Surrogate-model predictions for materials that may not exist (not first-principles results)

* orthorhombic Ba2ScInS5 [Cmc2_1]: ML-r2SCAN+rVV10 average LTC at 300 K excluding isotope scattering, from r2SCAN Boltzmann transport calculations 2.17 W/mK
* trigonal Ba3Sr8MgSb4P4 [P3], at 300 K: ML-r2SCAN+rVV10 phonon thermal conductivity of the isotopically pure crystal 1.22 W/mK
* orthorhombic YGaO3 [Pnma], at 300 K: ML-r2SCAN phonon thermal conductivity of the isotopically pure crystal 7.0 W/mK
* rhombohedral Sr2Mn3O8 [R-3m], temperature: 300: ML-r2SCAN average LTC at 300 K excluding isotope scattering, from r2SCAN Boltzmann transport calculations 15.7 W/mK
* tetragonal Rb2AgCoO4 [P-4], at 300 K: ML-r2SCAN+U phonon thermal conductivity of the isotopically pure crystal 1.31 W/mK
* rhombohedral CaMnSn [R-3m], at 300 K: ML-r2SCAN phonon thermal conductivity of the isotopically pure crystal 4.1 W/mK
* monoclinic Na3NiMg2O6 [C2/m], at 300 K: ML-r2SCAN phonon thermal conductivity of the isotopically pure crystal 10.6 W/mK
* monoclinic In4Ga4O11 [C2/m]: ML-r2SCAN average LTC at 300 K excluding isotope scattering, from r2SCAN Boltzmann transport calculations 4.4 W/mK